According to ML-HSE06+SOC, the In0.0625Al0.8125Ga0.125N/Mg0.125Cd0.1875Zn0.6875O interface, strained to ZnO (10−10) (remark: this method failed a lab check) has a VBM of In0.0625Al0.8125Ga0.125N relative to Mg0.125Cd0.1875Zn0.6875O of -0.3 eV.
At the ML-HSE06+SOC level, the Al0.625Ga0.375As0.5Sb0.5/AlAs1−xSbx (x = 0.25) interface, strained to GaSb (001) (remark: this method failed a lab check) shows a VBM of Al0.625Ga0.375As0.5Sb0.5 relative to AlAs0.75Sb0.25 of 0.2 eV.
At the ML-HSE06+SOC level, the InAs1−xPx (x = 0.8125)/In0.1875Al0.75Ga0.0625As0.6875Sb0.3125 interface, strained to Ge (110) (remark: this method failed a lab check) shows a VBM of InAs0.1875P0.8125 relative to In0.1875Al0.75Ga0.0625As0.6875Sb0.3125 of -0.3 eV.
At the ML-HSE06+SOC level, the InxGa1−xSb (x = 0.125)/In0.375Ga0.625As0.3125Sb0.6875 interface, strained to In0.6875Al0.3125Sb (001) (remark: this method failed a lab check) shows a VBM of In0.125Ga0.875Sb relative to In0.375Ga0.625As0.3125Sb0.6875 of 0.1 eV.
According to ML-HSE06+SOC, the gallium arsenide/In0.4375Al0.5625As0.75P0.25 interface, strained to InP (001) (remark: this method failed a lab check) has a VBM of GaAs relative to In0.4375Al0.5625As0.75P0.25 of 0.5 eV.
At the ML-HSE06+SOC level, the InAs1−xPx (x = 0.4375)/In0.5Al0.4375Ga0.0625As interface, strained to In0.375Al0.625As (001) (remark: this method failed a lab check) shows a VBM of InAs0.5625P0.4375 relative to In0.5Al0.4375Ga0.0625As of 0.2 eV.
At the ML-HSE06+SOC level, the magnesium sulfide/Al0.875Ga0.125P0.6875Sb0.3125 interface, strained to GaAs (001) (remark: this method failed a lab check) shows a VBM of MgS relative to Al0.875Ga0.125P0.6875Sb0.3125 of -2.5 eV.
According to ML-HSE06+SOC, Zn0.1875Mg0.8125Se/In0.5Al0.5As on CdSe0.6875Te0.3125(001) (remark: this method failed a lab check) has a VBM of Zn0.1875Mg0.8125Se relative to In0.5Al0.5As of -1.3 eV.
At the ML-HSE06+SOC level, the InxGa1−xAs (x = 0.875)/In0.8125Ga0.1875As0.6875P0.3125 interface, strained to In0.75Al0.25As (001) (remark: this method failed a lab check) shows a VBM of In0.875Ga0.125As relative to In0.8125Ga0.1875As0.6875P0.3125 of 0.1 eV.
According to ML-HSE06+SOC, the InxGa1−xAs (x = 0.125)/In0.1875Al0.1875Ga0.625As interface, strained to GaAs (001) (remark: this method failed a lab check) has a VBM of In0.125Ga0.875As relative to In0.1875Al0.1875Ga0.625As of 0.1 eV.
At the ML-HSE06+SOC level, the Hg0.6875Cd0.0625Mg0.25S0.6875Te0.3125/Zn0.5625Cd0.25Mg0.1875Te interface, strained to CdTe (001) (remark: this method failed a lab check) shows a VBM of Hg0.6875Cd0.0625Mg0.25S0.6875Te0.3125 relative to Zn0.5625Cd0.25Mg0.1875Te of 0.0 eV.
At the ML-HSE06+SOC level, In0.625Al0.375As/In0.125Al0.375Ga0.5As on InP(001) (remark: this method failed a lab check) shows a VBM of In0.625Al0.375As relative to In0.125Al0.375Ga0.5As of -0.1 eV.
According to ML-HSE06+SOC, In0.125Ga0.875As0.1875Sb0.8125/AlAs0.6875Sb0.3125 on InAs(001) (remark: this method failed a lab check) has a VBM of In0.125Ga0.875As0.1875Sb0.8125 relative to AlAs0.6875Sb0.3125 of 0.6 eV.
At the ML-HSE06+SOC level, AlP0.25Sb0.75/In0.4375Al0.5625As on InAs(001) (remark: this method failed a lab check) shows a VBM of AlP0.25Sb0.75 relative to In0.4375Al0.5625As of 0.2 eV.
At the ML-HSE06+SOC level, the In0.0625Al0.4375Ga0.5N/AlxGa1−xN (x = 0.3125) interface, strained to GaN (0001) (remark: this method failed a lab check) shows a VBM of In0.0625Al0.4375Ga0.5N relative to Al0.3125Ga0.6875N of 0.0 eV.
According to ML-HSE06+SOC, In0.3125Ga0.6875As/Al0.1875Ga0.8125As on AlP0.5Sb0.5(001) (remark: this method failed a lab check) has a VBM of In0.3125Ga0.6875As relative to Al0.1875Ga0.8125As of 0.0 eV.